{"compound": "film of Mo(110) [Im3̄m] on Ba₂PdF₆(100) [Cmce]", "method": "ML-r²SCAN+rVV10 with HSE06 band edges", "remark": "this method failed a lab check", "electron barrier [eV]": 1.21}
{"compound": "film of Cr₂AlC(0001) [P6₃/mmc] on Ba₂TiO₄(010) [P2₁/c], fit 3", "method": "ML-r²SCAN+rVV10 with HSE06 band edges", "remark": "this method failed a lab check", "electron barrier [eV]": 2.41}